TiGa3SnS10 (Cc) by ML-r2SCAN+rVV10 => hole eff. mass 5 mₑ